Learned estimates of DFT results for possibly hypothetical materials (not calculations).

monoclinic CaFe3O12Si4 (space group P2_1) by ML-DFT-HSE06 → clamped-ion dielectric permittivity ε(∞) 3.0
triclinic Mg7NiO16Si4 (space group P-1) by ML-PBEsol+U → clamped-ion dielectric permittivity ε(∞) 3.0
triclinic C4H8N4O2 (space group P-1) by ML-DFT-HSE06 → clamped-ion dielectric permittivity ε(∞) 2.6
Ba3Ti2Zn3Sn4N12 (space group P1) by ML-DFT-r2SCAN → ε∞ (r2SCAN) 6.5
orthorhombic Ca2GaRhSe5 (space group Cmc2_1) by ML-DFT-r2SCAN → clamped-ion dielectric permittivity ε(∞) 9
Cd3Te2Cl2 (space group P21/c) by ML-DFT-r2SCAN → clamped-ion dielectric permittivity ε(∞) 5.5
BaAl2O4 (space group P21/c) by ML-DFT-r2SCAN → ε∞ (r2SCAN) 2.9
monoclinic Mn4O8Sr (space group C2/m) by ML-r²SCAN+U and HSE06 → clamped-ion dielectric permittivity ε(∞) 4.2